# Neural-network predictions

We ran an ML model of a learned potential on amorphous La66Si23Ti11 oxide and found that its mass density (ρ) is 5.31 g cm⁻³.

We ran an ML model of a learned potential on amorphous GaAsTeSe (atomic ratio Ga:As:Te:Se = 8:39:48:5) and found that its mass density (ρ) is 5.23 g cm⁻³.

When amorphous Al11Sb19Te70 is calculated with an ML model of a learned potential, the mass density (ρ) is 5.63 g cm⁻³.

When amorphous Si45La29Ta26 oxide is calculated with an ML model of a learned potential, the mass density (ρ) is 4.99 g cm⁻³.

When amorphous Al–Si–Sc–Mg–O (22.6 at.% Al, 10.7 at.% Si, 3.1 at.% Sc, 1.9 at.% Mg and 61.8 at.% O) is calculated with an ML model of a learned potential, the mass density (ρ) is 2.76 g cm⁻³.

When amorphous Al–Si–Y–O (20.4 at.% Al, 14.8 at.% Si, 1.9 at.% Y and 63 at.% O) is calculated with an ML model of a learned potential, the mass density (ρ) is 2.70 g cm⁻³.

We ran an ML model of a learned potential on amorphous Si–Al–O–N (25.6 at.% Si, 11.5 at.% Al, 52.3 at.% O and 10.7 at.% N) and found that its mass density (ρ) is 2.53 g cm⁻³.

When amorphous Sr–Si–Al–O (20.5 at.% Sr, 10.9 at.% Si, 10.5 at.% Al and 58.1 at.% O) is calculated with an ML model of a learned potential, the mass density (ρ) is 3.63 g cm⁻³.

We ran an ML model of a learned potential on amorphous Mg–Si–Ti–O (24.5 at.% Mg, 13.7 at.% Si, 3.3 at.% Ti and 58.5 at.% O) and found that its mass density (ρ) is 2.84 g cm⁻³.

When amorphous Ge19Sb9Si10Se62 is calculated with an ML model of a learned potential, the mass density (ρ) is 4.13 g cm⁻³.

We ran an ML model of a learned potential on amorphous SiSeS (atomic ratio Si:Se:S = 8:83:9) and found that its mass density (ρ) is 3.66 g cm⁻³.

When amorphous GeAsSeS (atomic ratio Ge:As:Se:S = 6:19:11:64) is calculated with an ML model of a learned potential, the mass density (ρ) is 2.78 g cm⁻³.

When amorphous Mg–Si–Ti–O–N (24.9 at.% Mg, 15.7 at.% Si, 3.1 at.% Ti, 43.9 at.% O and 12.4 at.% N) is calculated with an ML model of a learned potential, the mass density (ρ) is 2.89 g cm⁻³.

We ran an ML model of a learned potential on amorphous GaSbSeS (atomic ratio Ga:Sb:Se:S = 18:7:28:47) and found that its mass density (ρ) is 3.64 g cm⁻³.

When amorphous TaSbTeSe (atomic ratio Ta:Sb:Te:Se = 5:4:67:24) is calculated with an ML model of a learned potential, the mass density (ρ) is 5.52 g cm⁻³.

When amorphous Si–Al–O–N (32.5 at.% Si, 3.6 at.% Al, 51.1 at.% O and 12.8 at.% N) is calculated with an ML model of a learned potential, the mass density (ρ) is 2.45 g cm⁻³.